Estimates from a network trained on simulations for possibly hypothetical materials (not simulated directly)

At the ML-r2SCAN+SOC level, H2C9S2Cl7 in P-6, No. 174 shows a r2SCAN gap with the coupling of 0.94 eV.
At the ML-DFT (r2SCAN) level, a neutral vacancy on the O sublattice in Li2 O8 Ti3 Zn1 in P4_332, No. 212 shows a change of the net moment by a vacancy of 0.001 μB.
At the ML-r2SCAN+rVV10 level, C10H14Cl2N8O3 in P-1, No. 2 shows an electron density of states mass of 7.2 m_e.
According to ML-r2SCAN with HSE06 band edges, a H interstitial defect in Cd1 Cu2 S1 Se3 Sn1 in Cm, No. 8 (under the most favorable growth conditions for the defect) (remark: further charges may be stable) has a formation energy with Fermi level at valence band top (charge 0) of 1.62 eV.
According to ML-r2SCAN+U and HSE06, Cr1 Mo7 O48 Ta16 in P1, No. 1 has a birefringence of 0.134.
At the ML-r2SCAN+rVV10 with HSE06 band edges level, a vacancy on the Ti sublattice in Na3 S6 Sc2 Ti1 in C2/m, No. 12 (under the most favorable growth conditions for the defect) (remark: further charges may be stable) shows a formation energy with Fermi level at valence band top (charge +2) of 1.40 eV.
At the ML-r2SCAN+rVV10 level, C20 La2 O18 Rb10 in P-1, No. 2 shows a predicted gap slope with log volume of -0.23 eV.
At the ML-DD-r2SCANH with spin-orbit coupling level, La10Mg2Al5Zn3N15O5 in P3m1 shows an excess of the least direct gap over the band gap by DD-r2SCANH of 0.100 eV.
According to ML-r2SCAN+rVV10, C3H16F7N in P6_3, No. 173 has an electron mass (along c) of 0.76 m_e.
According to ML-DFT (r2SCAN), CuSb4Pd8 in F-43m has a mean sound speed of 1.72 km/s.
At the ML-DFT (r2SCAN) level, Hf1 In1 O6 Sb1 in P-31c, No. 163 (calculated at 300 K) shows a median speed (heat carriers) of 2.89 km/s.
According to ML-r2SCAN+rVV10, Al1 Ga2 Sb1 in P2/m, No. 10 has a wavelength (dip in reflectance) of 535 nm.
According to ML-LAK, ordered KBa0.5Sr0.5P in P1, No. 1 has a volume of 35.2 Å³/atom.
According to ML-r2SCAN+U, Al1 Cr1 O27 V1 Zr11 in R-3c, No. 167 has a lead of parallel spins over the best other order of 0 meV per magnetic atom.
According to ML-DFT (r2SCAN), Al1 Hf2 Sn3 in Amm2, No. 38 has an elastic constant (C66) of 96.4 GPa.
At the ML-r2SCAN+U level, Co1 F6 Ga1 Pd1 in P-31c, No. 163 shows a hole mass (in the ab plane) of 12.8 m_e.
According to ML-DFT (r2SCAN), Au8 Cu12 Ga2 Mg3 Mn5 Zn10 in Amm2, No. 38 has a resistivity times mean free path along best axis of 12.9 ×10⁻¹⁶ Ω m².
At the ML-DFT (r2SCAN) level, Lu2Cr4O15 in P21/c shows a mean longitudinal polar phonon of 52.3 meV.
According to ML-r2SCAN shifted to the HSE06 gap, Hg1 Mg2 S3 in Fdd2, No. 43 has a Abbe number of 12.3.
At the ML-DFT (r2SCAN) level, Mn5 Sr1 V4 in P4/mmm, No. 123 shows a unscreened plasma energy of free electrons of 3.26 eV.
At the ML-hybrid DFT (HSE06) level, the (010) surface of Ba3Al10GeO20 in C2/m (from the bulk band edges) shows an electron affinity of 1.55 eV.
At the ML-r2SCAN and HSE06 level, Ba2 O3 Sr1 in P-3m1, No. 164 shows a strongest infrared line's intensity of 2328 km/mol.
At the ML-DFT (r2SCAN) level, Au4 Fe1 Ir1 in I4/mcm, No. 140 shows a sunlight absorbed by an opaque piece of 33.1 %.
According to ML-r2SCAN with HSE06 band edges, a vacancy on the Th sublattice in O3 Ra1 Th1 in R-3m, No. 166 (under the most favorable growth conditions for the defect) (remark: further charges may be stable) has a formation energy with Fermi level at valence band top (charge 0) of 5.80 eV.